Rough figures, taken from calculations and perturbed at random.

Note on monolayer SnS stacked on monolayer In2Se3-oct (remark: unreliable, as it has next to no gap): conduction band offset (SnS relative to In₂Se₃-oct) with approximate r2SCAN+rVV10 with HSE06 band edges is about 1.52 eV.
As for monolayer PbO stacked on monolayer Sb₂Te₂Se, the conduction band offset (PbO relative to Sb₂Te₂Se) with approximate r2SCAN+rVV10 with HSE06 band edges comes out at 2.33 eV.
We report the approximate r2SCAN+rVV10 with HSE06 band edges conduction band offset (HfNCl relative to ZrNI) for monolayer HfNCl stacked on monolayer ZrNI as about 0.5 eV.
With approximate r2SCAN+rVV10 with HSE06 band edges, the conduction band offset (WSi₂N₄ relative to HfSe₃) for monolayer WSi₂N₄ stacked on monolayer HfSe₃ is 1.71 eV.
This section concerns WSTe on WSe2, whose conduction band offset (WSTe relative to WSe₂) in approximate r2SCAN+rVV10 with HSE06 band edges is about 0.2 eV.
Modelling monolayer In2Se3-tet stacked on monolayer PtTeS (remark: unreliable, as it has next to no gap) with approximate r2SCAN+rVV10 with HSE06 band edges, one finds that the conduction band offset (In₂Se₃-tet relative to PtTeS) is about 1.2 eV.
According to approximate r2SCAN+rVV10 with HSE06 band edges, the conduction band offset (GaSe relative to GeSe) for GaSe on GeSe equals about -0.4 eV.
Modelling monolayer SnS stacked on monolayer ZrNBr with approximate r2SCAN+rVV10 with HSE06 band edges, one finds that the conduction band offset (SnS relative to ZrNBr) is 1.32 eV.
If you need the conduction band offset (GeS relative to ZrSe₃) for monolayer GeS stacked on monolayer ZrSe₃, approximate r2SCAN+rVV10 with HSE06 band edges gives about 2.1 eV.
The approximate r2SCAN+rVV10 with HSE06 band edges prediction for the conduction band offset (PtSeS relative to Mo₀.₂₅W₀.₇₅Te₂) of monolayer PtSeS stacked on monolayer MoₓW₁₋ₓTe₂ (x = 0.25) is -0.68 eV.
For GeSe on PtSe2, we find the approximate r2SCAN+rVV10 with HSE06 band edges conduction band offset (GeSe relative to PtSe₂) to be about 0.65 eV.
Next is Cu2WS4 on MoTe2, where approximate r2SCAN+rVV10 with HSE06 band edges puts the conduction band offset (Cu₂WS₄ relative to MoTe₂) at about 0.14 eV.
